tetragonal O5SnBi4 (P4/mmm, #123) / ML-r²SCAN+rVV10 / states at Fermi level 0.18 per eV per atom
a-C0.93H0.07 (mass density 2.588 g cm⁻³) / ML-r²SCAN+rVV10 (remark: a learned potential made the glass) / mean bond length 1.47 Å
trigonal Au2Zn7 (P-31m, #162) / ML-r²SCAN / interband ε2 (0.5 eV) 91
trigonal Li3Cr2NpS6 (P321, #150) / ML-r²SCAN / hole Frohlich coupling 2.3